Surrogate-model predictions for real and hypothetical materials:

Crystal  Symmetry  Method  Static k value
Li₆Er₄Mg₃Ge₃S₁₈  C2/m, monoclinic  ML-r2SCAN and PBEsol+U  14
K4Na2As9  I41/a  ML-r2SCAN and r2SCAN+rVV10  10
KLiPo  P4/nmm, tetragonal  ML-r2SCAN and r2SCAN+rVV10  8
lithium barium phosphate (LiBaPO₄)  P31c, trigonal  ML-r2SCAN meta-GGA  9